Compound	Method	Remark	Work of separation [J/m²]
cubic TiTc (110)/monoclinic SrBi₂O₄ (100)	ML-r2SCAN+rVV10	this method failed a lab check	1.41
cubic PtAl (100)/tetragonal AgInTe₂ (001)	ML-r2SCAN+rVV10	this method failed a lab check	1.29
orthorhombic RuP₂ (010)/rhombohedral CdCN₂ (11-20), fit 2	ML-r2SCAN+rVV10	this method failed a lab check	0.90
hexagonal YCu₅ (0001)/hexagonal YGa₂ (11-20), fit 4	ML-r2SCAN+rVV10	this method failed a lab check	2.90